Rough figures, taken from calculations and perturbed at random.

The n-type SBH that approximate r2SCAN with HSE06 band edges assigns to Sr5Si3 deposited on silicon(110), with Te segregated at the interface (remark: this method failed its lab check) is about 0.8 eV.
According to approximate r2SCAN with HSE06 band edges, the n-type SBH for barium deposited on H-terminated diamond(001) (remark: this method failed its lab check) equals 3.13 eV.
What does approximate r2SCAN with HSE06 band edges give for the n-type SBH of ZrZn deposited on 4H-SiC(0001) (remark: this method failed its lab check)? about 1.05 eV.
Checked the approximate r2SCAN with HSE06 band edges n-type SBH for niobium monoboride deposited on gallium phosphide (001) (remark: this method failed its lab check) and got 1.2 eV.
For ScRh3 on GaAs(001) (remark: this method failed its lab check), the n-type SBH expected from approximate r2SCAN with HSE06 band edges is about 0.77 eV.
For cubic HoMg(110) on top of orthorhombic calcium zirconate (010) (remark: this method failed a lab check: a barrier's change between two metals on one substrate; 4f levels left out), the n-type SBH at the approximate r2SCAN+rVV10 with HSE06 band edges level of theory is about 0.51 eV.
The approximate r2SCAN+rVV10 with HSE06 band edges number for the n-type SBH of I4/mmm Pa(110) on P63mc CdS(0001)A (remark: this method failed a lab check: a barrier's change between two metals on one substrate) is about 0.3 eV.
For La5Si3 deposited on silicon(111), with Al segregated at the interface (remark: this method failed its lab check), the approximate r2SCAN with HSE06 band edges n-type SBH is about 0.16 eV.
The approximate r2SCAN with HSE06 band edges data give the n-type SBH for potassium deposited on AlGaN2(0001) (remark: this method failed its lab check) as about 0.56 eV.
For Tm on Ga2AsSb(110) (remark: this method failed a lab check: a barrier's change between two contacts on one III–V crystal; this method failed a lab check: a barrier's change between two nitrides or other such compounds on Si or Ge; 4f levels left out), we find the approximate r2SCAN with HSE06 band edges n-type SBH to be about 0.1 eV.
Applied to CuAu(101) on a zircon-structured zirconium silicate (101) substrate, approximate r2SCAN+rVV10 with HSE06 band edges gives the n-type SBH as 3.60 eV.
[approximate r2SCAN with HSE06 band edges] The n-type SBH for yttrium monosilicide deposited on silicon(111), with Sc segregated at the interface (remark: this method failed its lab check) is 0.19 eV.
If approximate r2SCAN with HSE06 band edges is used for Gd3Si5 on Si(001), with segregated Hf (remark: this method failed its lab check; 4f levels left out), the resulting n-type SBH is -0.05 eV.
According to approximate r2SCAN+rVV10 with HSE06 band edges, the n-type SBH for Pm-3m Sr3SnO(111) on P3121 BiPO4(0001) (remark: this method failed a lab check: a barrier's change between two metals on one substrate) equals about 1.47 eV.
Approximate r2SCAN+rVV10 with HSE06 band edges predicts the n-type SBH for hexagonal zinc(0001) on top of monoclinic lanthanum tantalate (001) (remark: this method failed a lab check: a barrier's change between two metals on one substrate) to be about 0.92 eV.
